formula	theory	remark	formation energy [eV atom⁻¹]
non-crystalline SiLaTiOx (Si:La:Ti = 76:19:5)	ML-DFT-r2SCAN	a learned potential made the glass	-3.09